Machine-learned estimates follow: all values approximate what the named method would give, and none is a calculation or measurement. Some random noise has been added.

For the N-Co pair (N_i–Co_Ge) in zinc-blende Si0.5Ge0.5 (modeled as an ordered alloy), we find the estimated HSE pairing energy for neutral pair from neutral constituents (positive if bound) to be 1.2 eV.
If estimated r²SCAN is used for an interstitial tantalum atom sitting between the ErSi film and the SiGe (001) surface (remark: an idealized interface), the resulting segregation energy (energy change on moving the dopant from inside the semiconductor to its most stable interface site) is -2.4 eV.
Checked the estimated HSE binding energy of the complex (isolated defects minus complex) for neutral pair from neutral constituents for Ni on Ge's site next to Te on Ge's site in diamond-cubic Ge (Fd-3m) and got about 1.8 eV.
The entry for substitutional magnesium on the Si site placed at the a-Y2Zr2O7-on-Si3Ge (001) interface (remark: an idealized interface; a learned potential made the glass) records the estimated r²SCAN interface segregation energy (referenced to the dopant inside the semiconductor, negative if the best interface site attracts it) as -2.1 eV.
Property: E_b (neutral pair from neutral constituents, > 0 is attractive); system: Ba on Ge's site next to Cd on Si's site in zinc-blende SiGe (F-43m, an ordered alloy); estimated HSE value: 1.3 eV.
Result for the beryllium-on-Si substitution at the plane of contact between LaGe (relaxed from COD 7222537) and Si (001) (remark: an idealized interface), estimated r²SCAN level, segregation energy (energy change on moving the dopant from inside the semiconductor to its most stable interface site): -1.6 eV.
Our estimated r²SCAN+rVV10 estimate of the film-substrate work of separation (including relaxation, with the impurity remaining on the surface where it is more stable) for a layer of Pb (111) on a substrate of NaCl (001) with 7.3 aluminum atoms per square nanometre sandwiched between them (remark: this method failed a lab check: a work of adhesion's change between two substrates) is about 0.1 J/m^2.
This section concerns Cu3Au (111) on IrO2 (110) with 8.3 fluorine atoms per square nanometre between them (remark: this method has passed no lab check, and failed one on pairs that react), whose relaxed separation work (lower of the values for leaving the impurity on the film or on the substrate) in estimated r²SCAN+rVV10 is 1.7 J/m^2.
With estimated r²SCAN, the impurity-modified work of separation for a layer of Os (0001) on a substrate of BeO (11-20) with 0.58 ML of chlorine sandwiched between them (remark: not checked against measurements) is about 0.1 J/m^2.
The estimated r²SCAN number for the segregation energy per atom (most stable interface position minus a position inside the semiconductor) of a single ruthenium interstitial placed at the Sc-on-Ge (110) interface (remark: an idealized interface) is about -2.8 eV.
The estimated HSE data give the binding energy Eb (isolated defects minus complex) for neutral pair from neutral constituents for Si on Ge's site next to interstitial Nb in diamond-cubic Ge (Fd-3m) as about 0.47 eV.
Within estimated r²SCAN, the separation energy per unit area (after relaxation, impurity kept on the side that minimizes the energy) for Ir (111) deposited over nitrogen at a dose of 9.3e14 cm^-2 on Ti-ended Ti2AlN (0001) (remark: not checked against measurements) comes to about 1.2 J/m^2.
The segregation energy (final minus initial energy as the dopant leaves the semiconductor interior for the best interface site) obtained with estimated r²SCAN for one palladium atom in an interstitial position at the interface of Ge (001) with an overlayer of a-Lu2O3 (remark: an idealized interface; a learned potential made the glass) is -0.5 eV.
For reference, the estimated HSE E_bind (positive if bound) for neutral pair from neutral constituents for the tungsten–rhenium complex (W_Si–Re_Si) in zincblende SiGe (F-43m, cubic, an ordered alloy) is about 1.0 eV.
Question: For the W (110)/N-ended ε-TaN-type TaN (11-21) boundary decorated with 5.0 carbon atoms per square nanometre (remark: this method has passed no lab check, and failed one on pairs that react), what is the relaxed adhesion energy (work per area to split the interface, minimized over which surface keeps the impurity) in estimated r²SCAN+rVV10? Answer: 3.4 J/m^2.
The entry for a layer of Ru (0001) on a substrate of B-ended VB2 (0001) with carbon impurities at 9.3e14 cm⁻² sandwiched between them (remark: this method has passed no lab check, and failed one on pairs that react) records the estimated r²SCAN+rVV10 relaxed film-substrate work of separation as 3.9 J/m^2.
